Neither calculated nor measured, every value below is a machine-learned model's estimate of what the named method would find. Some random noise has been added.

Next is the 1NN complex of Cr on the Si sublattice with the Li interstitial in Si (Fd-3m), where ML-predicted HSE06 puts the defect binding energy (pair and separate parts all uncharged, positive means bound) at 1.3 eV.
Within ML-predicted HSE06, the neutral-interstitial binding energy for interstitial Na added to the vacancy-dopant cluster Bi4V in Si comes to about 0.9 eV.
Entry for the W_i defect trapped by a vacancy whose nearest neighbours include three Si in Ge (Fd-3m) (remark: all defects neutral): ML-predicted HSE06 interstitial-to-cluster binding energy = 3.93 eV.
System: the Ca-on-Si substitution immediately neighbouring a single As atom replacing Si in Si (Fd-3m); functional: ML-predicted HSE06; pair dissociation energy (energy needed to split the neutral pair into isolated neutral defects): 2.2 eV.
The ML-predicted HSE06 attachment energy (one extra neutral interstitial joining a neutral cluster, positive if bound) for F at an interstitial site trapped by the Te4V cluster in silicon is about 0.83 eV.
The ML-predicted HSE06 data give the capture energy (drop in energy on adding one neutral interstitial to the neutral cluster) for a single Cu interstitial attached to a vacancy with two S on neighbouring lattice sites in silicon as 2.8 eV.
Note on the H_i defect in the first coordination shell of a single S atom replacing Ge in germanium (remark: all defects neutral): pairwise binding energy with ML-predicted HSE06 is about 1.68 eV.
Note on the Be-on-Ge substitution with one In atom in place of a host Ge atom as its nearest neighbour in SiGe, ordered as zinc blende (the real alloy is random) (remark: all defects neutral): defect-defect binding energy with ML-predicted HSE06 is 0.4 eV.
For reference, the ML-predicted HSE06 pair binding strength (energy by which the neutral pair lies below its separate neutral constituents) for one Ti atom in place of a host Ge atom next to La on a host lattice site in germanium is about 2.01 eV.
